Machine-learning estimates, not calculations

4H-SiC in P63mc, Zr on C's site next to a vacancy of C; ML-predicted HSE06 hybrid DFT; binding energy of the complex for Zr_C^× + V_C^•• ⇌ (Zr_C-V_C)^•• (positive = bound) 1.92 eV
monoclinic HfO2, K–Nb complex (K_Hf–Nb_Hf); ML-estimated HSE06 hybrid DFT; binding energy of the complex for neutral pair from neutral constituents (positive = bound) 3.24 eV
beta-Ga2O3 in C2/m, Se on O's site next to interstitial H; ML-estimated HSE06 hybrid DFT; binding energy of the complex for neutral pair from neutral constituents (positive = bound) 0.04 eV
wurtzite GaN in #186, Zn–Cl complex (Zn_Ga–Cl_i); estimated HSE06 hybrid DFT; binding energy of the complex for Zn_Ga′ + Cl_i^× ⇌ (Zn_Ga-Cl_i)′ (positive = bound) 0.55 eV
w-AlN, Zr–Ni complex (Zr_Al–Ni_i); ML-predicted HSE06 hybrid DFT; binding energy of the complex for Zr_Al′ + Ni_i^× ⇌ (Zr_Al-Ni_i)′ (positive = bound) 0.93 eV